Estimates, from a fitted model

Each compound, then its ML-estimated formation enthalpy [eV/atom]
SnCu2 = -0.05
Cs2Cr3S10 = -0.84
Si1 Zr3 = -0.63
Cl7 Sr1 Ta1 = -1.95
In1 V3 = -0.06
Se2 Yb1 = -1.59
Dy1 I1 Se1 = -1.90
AlI2 = -0.71
Dy4 S12 Zr3 = -2.09
As2 Ga1 = -0.28
Li7 P1 Se6 = -1.14
Gd3 Ni4 = -0.38
Al3 H12 Nd1 = -0.17
Ag3 O1 S4 = -0.17
GaOs = -0.13
Te3 V2 = -0.50
K5Ga3F14 = -3.08
Ce1 Cs6 O7 P1 = -2.35
Al2 Ba1 Mn2 = -0.18
O12 Te1 Y6 (R-3) = -3.48
O4Sb5 = -1.03
Ga₁.₉₉Cu₀.₀₁O₃ = -2.26
Cl6 Cs2 Na1 Tb1 = -2.50
TeSbCl = -0.45
Ca7 Cl6 = -1.98
Mo3 S5 = -0.88
Au3 Tl1 = -0.02
Ag2 Cl21 Cs3 Rb4 Sc4 = -2.23
Mo2 Na1 O8 Sc1 = -2.47
Os2 V1 = -0.11
CePt2 = -1.05
K₀.₉₂Rb₀.₀₈HF₂ = -2.42